Estimates, from a fitted model

compound | ML-estimated enthalpy of formation [eV/atom]
PrS1.6O0.4 -2.4
CsO3 -0.68
Al2GeO5 -2.9
MoRu3 -0.06
NiFe5 -0.01
NaFeH2CO5 -1.5
Ti3AlN -1.0